Compound & Functional & Conduction offset (film less substrate) [eV] \\
\hline
molybdenum ditelluride (0001) [P6_3/mmc]/distrontium silicide (100) [Pnma] heterostructure & ML-r²SCAN+rVV10 with HSE06 band edges & -0.3 \\
P42/mnm GeO2(110) on P63mc CdS(11-20) & ML-r²SCAN+rVV10 with HSE06 band edges & -0.3 \\
P63/mmc BaAgP(10-10) on I-42d ZnSnAs2(100) & ML-r²SCAN+rVV10 with HSE06 band edges & 0.5 \\
Ba3P2O8(0001) [R-3m]/BST50(110) [I4mm] [perovskite (100)] heterostructure & ML-r²SCAN+rVV10 with HSE06 band edges & 3.2 \\